Properties predicted by machine learning for real and hypothetical materials

Calculations on the Al₃Co/amorphous ZrO₂ interface, with 4.5 interfacial O atoms per nm² with ML-r²SCAN (remark: a learned potential made the glass) yield a unrelaxed work of separation of 3.17 J/m².

With ML-r²SCAN, we obtain for the crystalline CuN/amorphous Al₂O₃ interface (remark: a learned potential made the glass) a unrelaxed work of separation of 1.18 J/m².

With ML-r²SCAN, we obtain for the largely disordered LuPt/amorphous Al₂O₃ interface (remark: a learned potential made the glass) a unrelaxed work of separation of 3.54 J/m².

With ML-r²SCAN, we obtain for the Al₃Hf/amorphous ZrO₂ interface, with 4.5 interfacial O atoms per nm² (remark: a learned potential made the glass) a unrelaxed work of separation of 3.17 J/m².

Calculations on the CoTc/amorphous ZrO₂ interface, with 2 interfacial O atoms per nm² with ML-r²SCAN (remark: a learned potential made the glass) yield a unrelaxed work of separation of 2.65 J/m².

Calculations on the crystalline VN/amorphous HfO₂ interface with ML-r²SCAN (remark: a learned potential made the glass) yield a unrelaxed work of separation of 1.80 J/m².

With ML-r²SCAN, we obtain for the Sb₃Zr/amorphous ZrO₂ interface (remark: a learned potential made the glass) a unrelaxed work of separation of 1.03 J/m².

With ML-r²SCAN, we obtain for the CaSc/amorphous HfO₂ interface, with 7 interfacial O atoms per nm² (remark: a learned potential made the glass) a unrelaxed work of separation of 3.29 J/m².

Calculations on the largely disordered LuMg/amorphous SiO₂ interface with ML-r²SCAN (remark: a learned potential made the glass) yield a unrelaxed work of separation of 3.33 J/m².

Calculations on the crystalline Mo₃TiN₄/amorphous Al₂O₃ interface with ML-r²SCAN (remark: a learned potential made the glass) yield a unrelaxed work of separation of 1.44 J/m².

With ML-r²SCAN, we obtain for the crystalline RuAlN₂/amorphous HfO₂ interface, with 2 interfacial O atoms per nm² (remark: a learned potential made the glass) a unrelaxed work of separation of 3.58 J/m².

With ML-r²SCAN, we obtain for largely disordered La on amorphous SiO2 (remark: a learned potential made the glass) a unrelaxed work of separation of 3.40 J/m².

With ML-r²SCAN, we obtain for the AuHf/amorphous SiO₂ interface (remark: a learned potential made the glass) a unrelaxed work of separation of 1.50 J/m².

With ML-r²SCAN, we obtain for the MnNi/amorphous HfO₂ interface, with 2 interfacial O atoms per nm² (remark: a learned potential made the glass) a unrelaxed work of separation of 2.53 J/m².

Calculations on the Cr₃Ti/amorphous HfSiO₄ interface with ML-r²SCAN (remark: a learned potential made the glass) yield a unrelaxed work of separation of 2.26 J/m².

Calculations on La3W on amorphous ZrO2 with ML-r²SCAN (remark: a learned potential made the glass) yield a unrelaxed work of separation of 3.56 J/m².

Calculations on the PtIn/amorphous Al₂O₃ interface with ML-r²SCAN (remark: a learned potential made the glass) yield a unrelaxed work of separation of 0.76 J/m².

With ML-r²SCAN, we obtain for the crystalline Ru₃Tc/amorphous HfO₂ interface, with 7 interfacial O atoms per nm² (remark: a learned potential made the glass) a unrelaxed work of separation of 1.88 J/m².

Calculations on the largely disordered LuPt/amorphous HfO₂ interface with ML-r²SCAN (remark: a learned potential made the glass) yield a unrelaxed work of separation of 3.79 J/m².

With ML-r²SCAN, we obtain for the Ti₃Nb/amorphous ZrO₂ interface (remark: a learned potential made the glass) a unrelaxed work of separation of 4.49 J/m².

With ML-r²SCAN, we obtain for the VBe/amorphous HfSiO₄ interface (remark: a learned potential made the glass) a unrelaxed work of separation of 2.12 J/m².

Calculations on crystalline TaWN2 on amorphous ZrO2 with ML-r²SCAN (remark: a learned potential made the glass) yield a unrelaxed work of separation of 1.37 J/m².

With ML-r²SCAN, we obtain for NbSr on amorphous SiO2 (remark: a learned potential made the glass) a unrelaxed work of separation of 2.62 J/m².

Calculations on the crystalline Ta₃HfN₄/amorphous HfSiO₄ interface, with 2 interfacial O atoms per nm² with ML-r²SCAN (remark: a learned potential made the glass) yield a unrelaxed work of separation of 1.22 J/m².